ML-r2SCAN+rVV10 predicts that an orthorhombic Bi₂GeO₅ (100)/cubic Sr₃BiN (110) junction (remark: this method failed a lab check) has an interfacial work of separation of 1.37 J/m². ML-r2SCAN+rVV10 gives P-3m1 CaO2H2(0001) on Fm-3m TiC(100) (remark: this method failed a lab check) an interfacial work of separation of 0.58 J/m². ML-r2SCAN+rVV10 gives an orthorhombic LaYO₃ (110)/hexagonal WSe₂ (0001) junction (remark: this method failed a lab check) an interfacial work of separation of 0.38 J/m². ML-r2SCAN+rVV10 gives a cubic KCl (100)/orthorhombic Bi₂SiO₅ (100) junction (remark: this method failed a lab check) an interfacial work of separation of 0.57 J/m². ML-r2SCAN+rVV10 predicts that a cubic PbTiO₃ (110)/tetragonal MoSi₂ (001) junction (remark: this method failed a lab check) has an interfacial work of separation of 1.97 J/m². ML-r2SCAN+rVV10 gives Fm-3m NaCl(100) on R-3c IrF3(01-12) (remark: this method failed a lab check) an interfacial work of separation of 0.88 J/m². ML-r2SCAN+rVV10 predicts that a tetragonal SrHCl (001)/cubic TaRuSb (110) junction (remark: this method failed a lab check) has an interfacial work of separation of 0.57 J/m². ML-r2SCAN+rVV10 gives Pnma ZrPtGe(101) on R-3m RbSmO2(10-14), fit 2 (remark: this method failed a lab check) an interfacial work of separation of 1.45 J/m².